Values estimated by a neural network for real and hypothetical materials (not calculations).

TaMgLaO5 (space group No. 77) by ML-r²SCAN => shear modulus 60 GPa
NiTe3 (space group P2/m) by ML-r2SCAN+rVV10 => shear modulus 21.4 GPa
Cs5Ga12Ge14Bi8 (space group No. 216) by ML-r2SCAN+rVV10 => shear modulus 29.4 GPa
In2IrY3La3 (space group No. 189) by ML-r²SCAN => shear modulus 22.1 GPa
SnYBa2 (space group No. 63) by ML-r²SCAN => shear modulus 13.7 GPa
Ir6Ti3Sc3La2Sr (space group No. 119) by ML-r²SCAN => shear modulus 30.4 GPa
HfRuZn (space group Pnma) by ML-r2SCAN+rVV10 => shear modulus 47.8 GPa
Hf2MnAg2NaO6 (space group No. 12) by ML-r²SCAN => shear modulus 40.1 GPa
Rb2NaIrCl6 (space group P-3m1) by ML-r2SCAN+rVV10 => shear modulus 9.5 GPa
Zr3Cu2Si4 (space group C2) by ML-GGA-PBEsol => shear modulus 91 GPa
W2GaNb2C2 (space group No. 63) by ML-GGA-PBEsol => shear modulus 129 GPa
NiCu3Gd3S5 (space group No. 6) by ML-r²SCAN => shear modulus 42.4 GPa
Au6Cu6Sc (space group No. 71) by ML-r²SCAN => shear modulus 36.1 GPa
SrKF3 (space group No. 194) by ML-r2SCAN+rVV10 => shear modulus 16.2 GPa
CsSe (space group No. 19) by ML-r2SCAN+rVV10 => shear modulus 6.2 GPa
MnSr2O3 (space group No. 164) by ML-r2SCAN+U => shear modulus 55 GPa